Approximate values from a learned model (not simulated directly).

formula	symmetry	functional	reflectance (633 nm) [%]
PaZn14Pb3Au2	P-4m2	ML-r2SCAN	72.0
Ga₂In₉Sr₃	#71	ML-r2SCAN	65.4